Compound  Space group  Theory  Conduction-band effective mass [m₀]
Na2LaTcN4  Pmn21  ML-r²SCAN  2.48